According to ML-r²SCAN+rVV10, hexagonal CsRbNaAs [P-6m2] has a me* of 0.167 mₑ.
According to ML-r²SCAN+rVV10, cubic Bi2MnS4 [Fd-3m] has a me* of 0.46 mₑ.
According to ML-r2SCAN meta-GGA, orthorhombic Sc2GaVO6 [Ibca] has a me* of 7.3 mₑ.
At the ML-r²SCAN, without spin-orbit coupling, over all directions level, monoclinic LiHgZnAlS4 [Pc] shows a me* of 0.29 mₑ.
At the ML-r²SCAN+rVV10 level, monoclinic C11H15N3O6S [P2_1] shows a me* of 8.2 mₑ.
At the ML-r²SCAN+U level, perovskite GdTiO3 shows a me* of 2.70 mₑ.
According to ML-HSE06 with spin-orbit coupling where it matters, over all directions, orthorhombic Ba2CdNpS5 [Cmc2_1] (carriers: electrons) has a me* of 7.3 mₑ.
At the ML-r²SCAN+rVV10 level, monoclinic Na6Hf2O7 [C2/c] shows a me* of 0.49 mₑ.
According to ML-r²SCAN+rVV10, Ba2Br3Cl [P-4m2] has a me* of 0.58 mₑ.
According to ML-r²SCAN+rVV10, SbBSeS3 [Pbca] has a me* of 0.79 mₑ.
At the ML-r²SCAN+rVV10 level, triclinic C8H10Cl3NO8Pb [P-1] shows a me* of 5.6 mₑ.
At the ML-r2SCAN meta-GGA level, triclinic Gd3AuO6 [P-1] shows a me* of 1.87 mₑ.
According to ML-r²SCAN, without spin-orbit coupling, over all directions, orthorhombic P2O5 (phosphorus pentoxide) [Pmmn] has a me* of 0.56 mₑ.
At the ML-r2SCAN meta-GGA level, Tl2Ga2Se3S3 [P21/m] shows a me* of 0.44 mₑ.
According to ML-r²SCAN+rVV10, monoclinic RbLiTeCl6 [C2] has a me* of 3.0 mₑ.
At the ML-r²SCAN+rVV10 level, HfZr2Cl6 [Cm] shows a me* of 1.78 mₑ.